Estimates for ideal, clean interfaces

Compound & Theory & Ideal work of separation [J m-2] \\
\hline
WTe$_{2}$(001) [Pmn2$_{1}$] on a Rh(100) [Fm$\bar{3}$m] substrate & ML-predicted r2SCAN+rVV10 & 1.81 \\